compound, functional, remark, n-type barrier height [eV]
P6222 NbGe2(10-10) on R-3m Ba3As2O8(01-12), ML-r2SCAN+rVV10 with HSE06 band edges, this method failed a lab check, 1.62
Pm3̄m PrCd(100)/Fm3̄m Li₂Te(111) stack, ML-r2SCAN+rVV10 with HSE06 band edges, this method failed a lab check; 4f levels left out, 0.37
P42/mnm IrO2(110) on Pnma SrCaSn(001), ML-r2SCAN+rVV10 with HSE06 band edges, this method failed a lab check, 0.63
Fm3̄m Ag(110)/I4/mmm Ca₄Bi₂O(001) stack, ML-r2SCAN+rVV10 with HSE06 band edges, this method failed a lab check, 0.61
P-3m1 Ta2C(01-11) on Fddd Ag2SeO4(011), ML-r2SCAN+rVV10 with HSE06 band edges, this method failed a lab check, 0.08
"P4₂/n Hf₃Ge(110)/Fm3̄m SrO(100) stack, lattice match 2", ML-r2SCAN+rVV10 with HSE06 band edges, this method failed a lab check, 0.43
"Imma BaAg₂(112)/F4̄3m BAs(111)B stack, lattice match 2", ML-r2SCAN+rVV10 with HSE06 band edges, this method failed a lab check, 1.41
I4/mcm TiSb₂(101)/P3̄m1 Ge₂As₂Te₅(0001) stack, ML-r2SCAN+rVV10 with HSE06 band edges, this method failed a lab check, 0.06
Pm3̄m PrCd(110)/Fd3̄m Bi₂Zr₂O₇(110) stack, ML-r2SCAN+rVV10 with HSE06 band edges, this method failed a lab check; 4f levels left out, 0.51
P2₁2₁2 Pd₇Se₄(100)/F4̄3m GaSb(110) stack, ML-r2SCAN+rVV10 with HSE06 band edges, this method failed a lab check, 0.56
P6₃/mmc Nb₄AlC₃(0001)/F4̄3m GaN(110) stack, ML-r2SCAN+rVV10 with HSE06 band edges, this method failed a lab check, 0.62
"P6/mmm MgB₂(101̄1)/P2₁2₁2₁ BeO₂H₂(011) stack, lattice match 3", ML-r2SCAN+rVV10 with HSE06 band edges, this method failed a lab check, 1.92
P63/mmc Ti3Al(0001) on Pnnm OsP2(101), ML-r2SCAN+rVV10 with HSE06 band edges, this method failed a lab check, 0.60
I4₁/amd YSi₂(001)/Ibam Ba₂ZnAs₂(010) stack, ML-r2SCAN+rVV10 with HSE06 band edges, this method failed a lab check, 0.55
P6̄m2 NbN(101̄0)/Fm3̄m SnF₃(111) stack, ML-r2SCAN+rVV10 with HSE06 band edges, this method failed a lab check, 2.11
Fm3̄m TiC(100)/I4₁/a NbO₂(101) stack, ML-r2SCAN+rVV10 with HSE06 band edges, this method failed a lab check, 0.45
P6̄m2 WC(101̄0)/I4̄2d AgInS₂(110) stack, ML-r2SCAN+rVV10 with HSE06 band edges, this method failed a lab check, -0.03
Fd3̄m LaRu₂(110)/Pm3̄m BaZrO₃(100) stack, ML-r2SCAN+rVV10 with HSE06 band edges, this method failed a lab check, 0.90
Fm3̄m VN(100)/F4̄3m GaP(110) stack, ML-r2SCAN+rVV10 with HSE06 band edges, this method failed a lab check, 1.23
Im-3m Nb(110) on P212121 As2O5(101), ML-r2SCAN+rVV10 with HSE06 band edges, this method failed a lab check, 0.23
P6₃/mmc V₂GaC(0001)/P4₂/nmc ZrO₂(001) stack, ML-r2SCAN+rVV10 with HSE06 band edges, this method failed a lab check, 0.90
Fm3̄m LaTe(100)/R3c BiFeO₃(112̄0) stack, ML-r2SCAN+rVV10 with HSE06 band edges, this method failed a lab check, 0.75
P6₃/mmc Ti(101̄0)/Immm Sr₂PdO₃(001) stack, ML-r2SCAN+rVV10 with HSE06 band edges, this method failed a lab check, 0.48
P-3m1 Sb2Te(0001) on R-3 CaPdF6(01-12), ML-r2SCAN+rVV10 with HSE06 band edges, this method failed a lab check, 0.74